{"compound": "tetragonal GaSc5Sb2", "space_group": "I4/mcm", "method": "ML-r²SCAN", "remark": "without LO-TO splitting", "highest Γ-point phonon frequency [cm-1]": 274}
{"compound": "CsNaC4N6", "space_group": "C2/c", "method": "ML-r²SCAN", "remark": "without LO-TO splitting", "highest Γ-point phonon frequency [cm-1]": 2293}
{"compound": "tetragonal Pd3Nb", "space_group": "I4/mmm", "method": "ML-r²SCAN", "remark": "without LO-TO splitting", "highest Γ-point phonon frequency [cm-1]": 196}
{"compound": "orthorhombic SnZrSb6Te12Se", "space_group": "Cmc21", "method": "ML-r2SCAN+rVV10", "remark": "without LO-TO splitting", "highest Γ-point phonon frequency [cm-1]": 218}
{"compound": "Pb2ZnGe2O7", "space_group": "P-421m", "method": "ML-r²SCAN", "remark": "without LO-TO splitting", "highest Γ-point phonon frequency [cm-1]": 833}
{"compound": "monoclinic K2MnS2O8", "space_group": "C2/c", "method": "ML-r2SCAN+U", "remark": "without LO-TO splitting", "highest Γ-point phonon frequency [cm-1]": 1198}
{"compound": "orthorhombic Dy4BaRaO8", "space_group": "Pmc21", "method": "ML-PBE0", "remark": "without LO-TO splitting", "highest Γ-point phonon frequency [cm-1]": 623}
{"compound": "SrCaNbFeO6", "space_group": "P21/c", "method": "ML-r2SCAN+U", "remark": "without LO-TO splitting", "highest Γ-point phonon frequency [cm-1]": 819}
{"compound": "triclinic Mg2CuH2Te4O12", "space_group": "P-1", "method": "ML-r²SCAN", "remark": "without LO-TO splitting", "highest Γ-point phonon frequency [cm-1]": 3426}
{"compound": "tetragonal TiNi2O4", "space_group": "P42/mbc", "method": "ML-r²SCAN", "remark": "without LO-TO splitting", "highest Γ-point phonon frequency [cm-1]": 713}
{"compound": "NaCaP", "space_group": "P4/nmm", "method": "ML-HSEsol", "remark": "without LO-TO splitting", "highest Γ-point phonon frequency [cm-1]": 302}
{"compound": "Sr5V4S15", "space_group": "P-3m1", "method": "ML-HSE06", "remark": "without LO-TO splitting", "highest Γ-point phonon frequency [cm-1]": 550}